Output of a DFT surrogate for real and hypothetical materials.

[ML-r²SCAN+rVV10] amorphous Ti60Ge40 oxide (remark: a learned potential made the glass): ΔE_form = -2.65 eV atom⁻¹
[ML-r²SCAN+rVV10] amorphous 41.3La2O3-55.1HfO2-3.6Bi2O3 (mol%) (remark: a learned potential made the glass): ΔE_form = -3.64 eV atom⁻¹
[ML-DFT-r2SCAN] amorphous Nb57N29Si9W5 (remark: a learned potential made the glass): ΔE_form = -0.61 eV atom⁻¹
[ML-r²SCAN+rVV10] amorphous Bi15As3S82 (remark: a learned potential made the glass): ΔE_form = 0.02 eV atom⁻¹
[ML-r²SCAN+rVV10] amorphous 56.2B2O3-43.8SiO2 (mol%) (remark: a learned potential made the glass): ΔE_form = -2.66 eV atom⁻¹
[ML-r²SCAN+rVV10] amorphous As45Sn39Hf16 oxide (remark: a learned potential made the glass): ΔE_form = -1.97 eV atom⁻¹
[ML-DFT-r2SCAN] amorphous Fe61B39 (remark: a learned potential made the glass): ΔE_form = -0.04 eV atom⁻¹
[ML-r²SCAN+rVV10] amorphous 45.3SiO2-44.2ZrO2-10.5La2O3 (mol%) (remark: a learned potential made the glass): ΔE_form = -3.41 eV atom⁻¹
[ML-r²SCAN+rVV10] amorphous Al74In26 oxide (remark: a learned potential made the glass): ΔE_form = -2.82 eV atom⁻¹
[ML-r²SCAN+rVV10] amorphous Al16Ag9Te68Se7 (remark: a learned potential made the glass): ΔE_form = -0.13 eV atom⁻¹
[ML-r²SCAN+rVV10] amorphous Sb7Se71P22 (remark: a learned potential made the glass): ΔE_form = 0.00 eV atom⁻¹
[ML-DFT-r2SCAN] amorphous Fe85Pt6C9 (remark: a learned potential made the glass): ΔE_form = 0.15 eV atom⁻¹